Surrogate-model predictions

crystal	space group	system	method	E_vac − E_VBM [eV]
SiI2F	C2/m, No. 12	(001) slab	ML-r2SCAN+rVV10	6.59
Ga3SeS2	C2/m, No. 12	(20-1) slab	ML-r2SCAN+rVV10	5.95
Ag2FeScO4	P-3m1, No. 164	(11-20) slab	ML-DFT (r2SCAN)	4.93
silicon nitride	P21/m, No. 11	(10-1) slab	ML-DFT (r2SCAN)	5.89